Rough figures, taken from calculations and perturbed at random.

What does approximate r2SCAN+rVV10 with HSE06 band edges give for the conduction offset (film less substrate) of P21/m HfSe3(001) on Fd-3m Si(110)? -0.47 eV.
Going by approximate r2SCAN+rVV10 with HSE06 band edges, the conduction offset (film less substrate) for ZrSe3 (001) on top of Te (10-10) should be -0.4 eV.
With exchange and correlation described by approximate r2SCAN+rVV10 with HSE06 band edges, the conduction offset (film less substrate) for trigonal SiO2 (10-10) on top of GaP (110) is about 2.36 eV.
The entry for Ca3PN (110) on top of Si2CN4 (100) records the approximate r2SCAN+rVV10 with HSE06 band edges conduction offset (film less substrate) as -1.3 eV.
For InGaN2 (100) [wurtzite (11-20)] on top of B6P (01-12), approximate r2SCAN+rVV10 with HSE06 band edges gives the conduction offset (film less substrate) as -2.18 eV.
Here the conduction offset (film less substrate) for CaSb2O6 (11-20) on top of B (10-11) is given by approximate r2SCAN+rVV10 with HSE06 band edges as -0.77 eV.
The value we adopt for the approximate r2SCAN+rVV10 with HSE06 band edges conduction offset (film less substrate) of monoclinic HfO2 (111) on top of PbZrO3 (100) is about -0.09 eV.
What does approximate r2SCAN+rVV10 with HSE06 band edges give for the conduction offset (film less substrate) of Mg2Sn (111) on top of LaSeF (0001)? about -0.4 eV.
Applied to Sb2Te3 (0001) on top of ZnAs (001), approximate r2SCAN+rVV10 with HSE06 band edges gives the conduction offset (film less substrate) as about -0.83 eV.
For the conduction offset (film less substrate) for R-3c GaF3(10-14) on Amm2 BaTiO3(010), the approximate r2SCAN+rVV10 with HSE06 band edges value is 0.41 eV.
With exchange and correlation described by approximate r2SCAN+rVV10 with HSE06 band edges, the conduction offset (film less substrate) for InGaO3 (10-12) on top of InGaSb2 (100) [zincblende (110)] is about -0.70 eV.
